compound & space group & system & functional & remark & result \\
\hline
amorphous HfO2–SiO2–ZrO2–Al2O3 (46.6 mol% HfO2, 28.6 mol% SiO2, 19 mol% ZrO2, 5.8 mol% Al2O3) & - & - & ML-r²SCAN+rVV10 & a learned potential made the glass & energy of formation -3.4 eV per atom \\
C$_{20}$H$_{15}$FN$_{2}$O & P$\bar{1}$ & - & ML-r²SCAN+rVV10 & - & E$_{form}$ -0.1 eV per atom \\
LiMgSbO4 & Imma & - & ML-r2SCAN meta-GGA & - & estimated band gap E$_{g}$ 3.5 eV \\
C12H12I2N2Zn & C2/c & N vacancy & ML-DD-RSH-CAM & further charges may be stable & acceptor ionization energy (−/0) 3.2 eV \\
SiO$_{2}$ (001) (α-cristobalite type)–RuAl (110) interface & - & - & ML-r²SCAN+rVV10 with HSE06 band edges & - & barrier height Φ$_{Bn}$ 3.3 eV \\
Zn in contact with CdZnTe$_{2}$ (001) & - & - & ML-r2SCAN meta-GGA & - & interfacial energy γ 0.6 J/m² \\
amorphous Zn58Si22Ga20 oxide & - & - & ML-r2SCAN meta-GGA & a learned potential made the glass & static dielectric constant 10 \\
amorphous Sb22Ge10Se57Te11 & - & - & ML-r²SCAN+rVV10 & a learned potential made the glass & energy of formation -0.1 eV per atom \\
Ba$_{0.19}$Sb$_{0.35}$S$_{0.46}$ glass & - & - & ML-r²SCAN+rVV10 & a learned potential made the glass & energy of formation -0.8 eV per atom \\
Hg1 S4 Si1 Sr2 & I$\bar{4}$2m & - & ML-r2SCAN meta-GGA & - & average linear thermal expansivity at T = 300 K 18 ppm/K \\
α-Mg$_{3}$Sb$_{2}$ (10$\bar{1}$1)/cubic Li$_{2}$Se (110), fit 3 & - & - & ML-r²SCAN+rVV10 & this method failed a lab check & W$_{sep}$ 0.6 J/m² \\
tetragonal LaNbO$_{4}$ & - & - & ML-r2SCAN meta-GGA & - & Tr(κ$_{L}$)/3 of the isotopically pure material at 300 K (BTE, r2SCAN functional) 3.2 W/(m K) \\
Tl$_{3}$Ni gate electrode on ZrO$_{2}$ & - & - & ML-r2SCAN meta-GGA & a learned potential made the glass & work per unit area to separate the interface without relaxation 0.3 J/m² \\
hexagonal TaB$_{2}$ (0001)/β-BaB$_{2}$O$_{4}$ (11$\bar{2}$0) & - & - & ML-r²SCAN+rVV10 & this method failed a lab check & W$_{sep}$ 1.0 J/m² \\
NbGa2CoB2Ir2 & R3m & - & ML-r2SCAN meta-GGA & - & shear modulus 78 GPa \\
Ti$_{0.8}$La$_{0.2}$O$_{1.9}$/Si insulator-semiconductor interface & - & - & ML-r²SCAN with hybrid band edges & a learned potential made the glass; this method failed a lab check & conduction band offset (Ti$_{0.8}$La$_{0.2}$O$_{1.9}$ relative to Si) 0.4 eV \\